Rough figures, taken from calculations and perturbed at random

We ran approximate HSE06 on Ga$_{\mathrm{i}}$ migration in yttrium oxide fluoride [R$\bar{3}$m, #166] (rhombohedral, +3 charge state) (remark: In r2SCAN a form with the displaced host atom further from the guest, or the host further rearranged, lies up to 0.4 eV below the lowest compact form; In r2SCAN the search met a form with two or more host atoms on other elements' sites, 2.1 eV under the path's top) and found that its migration energy in the (0 0 1) plane is 2.25 eV.
We ran approximate HSE06 on the B$_{\mathrm{Si}}$–C$_{\mathrm{Si}}$ pair in 4H-carborundum and found that its pair binding energy for neutral defects (isolated defects minus complex) is 0.85 eV.